Estimated by a model fitted to DFT

According to estimated r²SCAN+rVV10, cubic CoGa(110) on cubic HoTl(100) has a work per unit area to separate the interface into two free surfaces of 3 J/m2. At the estimated r²SCAN+rVV10 level, I4mm BaSrTi2O6(110) [perovskite (100)] on P-4m2 AlInP2(112) [zincblende (110)] shows a work per unit area to separate the interface into two free surfaces of 1 J/m2. At the estimated r²SCAN+rVV10 level, orthorhombic BaBr2(100) on cubic YN(100) shows a work per unit area to separate the interface into two free surfaces of 0.4 J/m2. According to estimated r²SCAN+rVV10, cubic LaPt2(100) on cubic Ge(110) (remark: this method failed a lab check: work of separation) has a work per unit area to separate the interface into two free surfaces of 2.3 J/m2. According to estimated r²SCAN+rVV10, α-Ta(110) on tetragonal Nb5Te4(110) has a work per unit area to separate the interface into two free surfaces of 2.3 J/m2. According to estimated r²SCAN+rVV10, anti-ThCr2Si2-type La2BiO2(103) on orthorhombic Mg2SiO4(100) (remark: this method failed a lab check: work of separation) has a work per unit area to separate the interface into two free surfaces of 1.2 J/m2. At the estimated r²SCAN+rVV10 level, hexagonal Hf(10-11) on hexagonal TaS2(0001) shows a work per unit area to separate the interface into two free surfaces of 3.8 J/m2. At the estimated r²SCAN+rVV10 level, P-62m Pd2Ge(10-10) on F-43m CuCl(110) (remark: this method failed a lab check: work of separation) shows a work per unit area to separate the interface into two free surfaces of 1 J/m2.